ML-r2SCAN predicts that a neutral S vacancy in In2TiS5 (Pnma) (S-rich) has a change of net moment of 0.00 μB.